formula & symmetry & method & result \\
\hline
Li4CaSb2 & R-3m & ML-r2SCAN+rVV10 & hole effective mass m_p* 0.4 mₑ \\
CaNa4F6 & P1 & ML-DFT-HSE06 & predicted E_g 8.5 eV \\